Estimates for ideal, clean interfaces

film of ZnSnAs2(101) on InAs(110) by surrogate r²SCAN+rVV10 => W_sep 0.83 J m⁻²
film of Bi4Se3(0001) on RbHoSe2(0001) by surrogate r²SCAN+rVV10 (remark: this method failed a lab check: work of separation) => W_sep 0.28 J m⁻²